A fitted model's guesses:

[ML-r2SCAN] ordered Ba0.5Sr0.5La2Pt9 (space group P4/mmm, tetragonal): estimated band gap Eg = 0.00 eV
[ML-r2SCAN] a-SiO2/a-HfO2 interface with W–Be oxide interlayer (cation ratio 75:25) (remark: a learned potential made the glass; this method failed a lab check; the HfO2 is largely crystalline): Vt shift = -0.082 V
[ML-r2SCAN] Ca4Ga6O12S (space group I-43m, cubic): static dielectric constant κ = 7.6
[ML-HSE06 with spin–orbit coupling] CdS0.1875Se0.8125/Al0.4375Ga0.5625As0.125Sb0.875 on GaSb(110) (remark: this method failed a lab check): conduction band offset (second layer relative to the first layer) = 1.01 eV